These calculated values have been blurred a little, so none is exact

| formula | space group | case | method | remark | result |
|---|---|---|---|---|---|
| monoclinic HfO2 | P21/c | F on O's site next to a vacancy of Hf | approximate HSE | the host may rearrange around F_O–v_Hf(0); the host may rearrange around v_Hf(-1) | binding energy (positive if they attract) (F_O(+1) + v_Hf(-1) → F_O–v_Hf(0)) 1.35 eV |
| 4H-SiC | P63mc | S on C's site next to S on C's site | approximate HSE | - | binding energy (positive if they attract) (S_C(0) + S_C(0) → S_C–S_C(0)) -0.17 eV |
| GaN | - | Be-B pair (Be_{i}–B_{Ga}) | approximate HSE | - | binding energy (positive if they attract) (between neutral defects) 1.65 eV |